Estimates for ideal, clean interfaces

I4/mcm Ba3TiS5(001) on P42/mnm GeO2(100) by ML-r²SCAN+rVV10 => work of separation W_sep 0.9 J m-2
Rh(111) on C(0001) (graphite structure) by ML-r²SCAN+rVV10 (remark: this method failed its lab check) => work of separation W_sep 0.8 J m-2
bcc Cr(100) deposited on B2 LiTl(100) by ML-r²SCAN+rVV10 => work of separation W_sep 2.1 J m-2
tetragonal NbAs(101) deposited on face-centered cubic Au(110) by ML-r²SCAN+rVV10 => work of separation W_sep 2.5 J m-2
pyrite CuS2(110) deposited on monoclinic NbSe3(001) by ML-r²SCAN+rVV10 => work of separation W_sep 0.5 J m-2
orthorhombic perovskite SrNbO3(100) deposited on hexagonal Zr5Al3C(10-10) by ML-r²SCAN+rVV10 => work of separation W_sep 2.1 J m-2
orthorhombic ScGe(111) deposited on half-Heusler YNiSb(110) by ML-r²SCAN+rVV10 (remark: this method failed a lab check: work of separation) => work of separation W_sep 1.9 J m-2
orthorhombic Cu2SnTe3(010) deposited on L12 Ni3Si(110) by ML-r²SCAN+rVV10 => work of separation W_sep 2.4 J m-2
C2/m Nb2Se(100) on R-3m HgIn(10-14) by ML-r²SCAN+rVV10 => work of separation W_sep 1.4 J m-2
Pm-3m CsPbCl3(100) on P-4m2 InGaAs2(100) [zincblende (110)] by ML-r²SCAN+rVV10 => work of separation W_sep 0.5 J m-2
tetragonal MoSi2(101) deposited on cubic HfC(100) by ML-r²SCAN+rVV10 => work of separation W_sep 2.6 J m-2
tetragonal BiOI(001) deposited on matlockite-type PbBrF(001) by ML-r²SCAN+rVV10 => work of separation W_sep 0.3 J m-2
cubic Laves phase YRh2(110) deposited on cubic Laves phase NdMg2(111) by ML-r²SCAN+rVV10 => work of separation W_sep 3.2 J m-2
hexagonal PdTe(10-10) deposited on rhombohedral perovskite LaCuO3(01-12) by ML-r²SCAN+rVV10 => work of separation W_sep 1.3 J m-2
β-Co(111) deposited on orthorhombic TiGe2(010) by ML-r²SCAN+rVV10 => work of separation W_sep 3.3 J m-2
rhombohedral Y2C(0001) deposited on face-centered cubic Au(111) by ML-r²SCAN+rVV10 => work of separation W_sep 3.6 J m-2
cubic Ni3Ge(111) deposited on half-Heusler YNiSb(110) by ML-r²SCAN+rVV10 (remark: this method failed a lab check: work of separation) => work of separation W_sep 2.7 J m-2
α-CaF2(110) deposited on cubic NaCl(110) by ML-r²SCAN+rVV10 => work of separation W_sep 0.8 J m-2
cubic LaRh2(111) deposited on W5Si3-type V5Si3(101) by ML-r²SCAN+rVV10 => work of separation W_sep 3.5 J m-2
orthorhombic Cu2GeTe3(010) deposited on hexagonal SrAgP(10-14) by ML-r²SCAN+rVV10 (remark: this method failed a lab check: work of separation) => work of separation W_sep 1.3 J m-2
delafossite PtCoO2(0001) deposited on rhombohedral Bi(0001) by ML-r²SCAN+rVV10 => work of separation W_sep 2.5 J m-2
orthorhombic Cu2SnTe3(101) deposited on Td-TaIrTe4(001) by ML-r²SCAN+rVV10 => work of separation W_sep 0.4 J m-2
B3 BeTe(110) deposited on orthorhombic LaGaO3(100) by ML-r²SCAN+rVV10 => work of separation W_sep 1.8 J m-2
Pm-3m Na3OCl(110) on P42/nmc HfO2(100) by ML-r²SCAN+rVV10 => work of separation W_sep 1.6 J m-2
Pb(111)/N-ended Ta2N(0001) stack by ML-r²SCAN+rVV10 (remark: this method has passed no lab check, and failed one on pairs that react) => work of separation W_sep 0.8 J m-2
B1 LaBi(100) deposited on tetragonal In2S3(001) by ML-r²SCAN+rVV10 (remark: this method failed a lab check: work of separation) => work of separation W_sep 0.7 J m-2
orthorhombic Ti9Se2(010) deposited on cubic TaC(100) by ML-r²SCAN+rVV10 => work of separation W_sep 2.2 J m-2
I41/amd Sn(100) on R3m MoS2(0001) by ML-r²SCAN+rVV10 (remark: this method failed a lab check: work of separation) => work of separation W_sep 0.4 J m-2
orthorhombic CuTe(001) deposited on tetragonal TiAlN2(001) [rock salt (100)] by ML-r²SCAN+rVV10 => work of separation W_sep 1.2 J m-2
Pm-3m MgPd(110) on P63/m LaBr3(10-10) by ML-r²SCAN+rVV10 (remark: this method failed a lab check: work of separation) => work of separation W_sep 0.4 J m-2
hexagonal La(0001) deposited on tetragonal CuAl2(101) by ML-r²SCAN+rVV10 => work of separation W_sep 2.5 J m-2
B2 TbZn(110) deposited on NaCl-type KI(100) by ML-r²SCAN+rVV10 (remark: this method failed a lab check: work of separation) => work of separation W_sep 0.5 J m-2